Machine-learning estimates, not calculations

| Crystal | Symmetry | Case | Theory | Remark | Result |
|---|---|---|---|---|---|
| h-BN | P63/mmc | complex of B in place of one N atom and a Sc_B substitution | ML-HSE06 | shallow levels aren't counted | E_C − ε(+1/0) 3.81 eV |
| beta-Ga2O3 | C2/m | Br on O's site next to Mo on Ga's site | ML-HSE06 | - | fixed-charge binding energy (q = +1) 0.06 eV |
| wurtzite ZnO | - | Ca_Zn-Co_i pair | estimated HSE06 | shallow levels aren't counted | energy of the +3/+2 transition below the conduction band bottom 2.28 eV |
| A-type La2O3 | - | C_O-W_La pair | ML-HSE06 | - | binding energy with pair and constituents neutral 3.25 eV |
| monoclinic HfO2 | - | S on the O sublattice as a nearest neighbour of a single Y atom replacing Hf | surrogate HSE06 | shallow levels aren't counted | +7/+5 transition level relative to the CBM (downward) 5.15 eV |
| m-ZrO2 | - | one Cr atom in an interstitial position next to F on the O sublattice | estimated HSE06 | - | energy gain upon F_O(0) + Cr_i(-1) → F_O–Cr_i(-1) 0.55 eV |
| LaAlO3 | - | interstitial Cr atoms in charge state +2, rhombohedral | ML-estimated r2SCAN | - | migration barrier 1.97 eV |
| fluorite CaF2 | - | Ga atom at an interstitial site, q = +1 | surrogate HSE06 | - | migration barrier 1.07 eV |
| 4H-SiC | - | substitutional K on the Si sublattice beside a B atom occupying a Si site | estimated HSE06 | shallow levels aren't counted | E(-3/-4) − E_VBM 2.88 eV |
| Hf0.5Zr0.5O2 in hafnia's polar orthorhombic form, with Hf and Zr in alternate (001) planes | - | vacant O site as a nearest neighbour of Mg substituting for Zr | surrogate HSE06 | - | binding energy (positive if they attract) (Mg_Zr(-2) + v_O(-2) → Mg_Zr–v_O(-4)) -0.47 eV |
| bulk 2H-MoS2 | - | complex of the W_Mo substitutional defect and Al substituting for Mo at nearest-neighbour separation | ML-HSE06 | shallow levels aren't counted | thermodynamic -1/-2 level above the valence band 0.51 eV |
| litharge-type SnO | - | Zn_Sn-Li_i complex | estimated HSE06 | shallow levels aren't counted | +1/0 transition level relative to the CBM (downward) 0.46 eV |